{"formula": "AgCrP2S6", "sg": "P2/c", "xc": "ML-HSE06 hybrid DFT", "estimated band gap [eV]": 2.32}
{"formula": "K2GeTe4", "sg": "P21/c", "xc": "ML-DD-r2SCANH with spin-orbit coupling", "estimated band gap [eV]": 1.96}
{"formula": "MgBe3Se4", "sg": "I-42m", "xc": "ML-GW (G0W0 from r2SCAN)", "estimated band gap [eV]": 4.50}
{"formula": "NiGaW2O8", "sg": "Pc", "xc": "ML-HSE06 hybrid DFT", "estimated band gap [eV]": 1.46}
{"formula": "CaNiO2", "sg": "I4/mmm", "xc": "ML-HSE06 hybrid DFT", "estimated band gap [eV]": 4.16}
{"formula": "Bi7Sc16AsO48", "sg": "Cm", "xc": "ML-HSE06 hybrid DFT", "estimated band gap [eV]": 3.18}
{"formula": "Mg2HgS2I2", "sg": "C2/m", "xc": "ML-HSE06 hybrid DFT", "estimated band gap [eV]": 3.18}
{"formula": "Li2PbNpF8", "sg": "Pmmm", "xc": "ML-HSE06 hybrid DFT", "estimated band gap [eV]": 3.65}
{"formula": "CaBeAlSiAs", "sg": "P3m1", "xc": "ML-HSEsol", "estimated band gap [eV]": 0.41}
{"formula": "La5Bi5Se8N2O4", "sg": "Fmmm", "xc": "ML-HSE06+D3", "estimated band gap [eV]": 0.88}
{"formula": "K7NaSn8O12", "sg": "R3", "xc": "ML-HSE06 hybrid DFT", "estimated band gap [eV]": 1.88}
{"formula": "Na2MgI5", "sg": "Cm", "xc": "ML-HSE06 hybrid DFT", "estimated band gap [eV]": 2.03}